Estimates, from a fitted model

Columns: ML-estimated Debye θ [K]; ML-estimated melting temperature T_m [kelvin]
Sm3ZrSb5, 239 1839
Al0.08Cr1.13Te2, 198 1206
Sn0.97In0.03Se2, 179 918
Sr2Ge3(AsO)2, 253 1231
TmMn3B2, 500 1766
HfTa0.25NbBr0.75, 239 1939
Cs3SeH, 119 765
Nd3Pd4Si4, 287 1748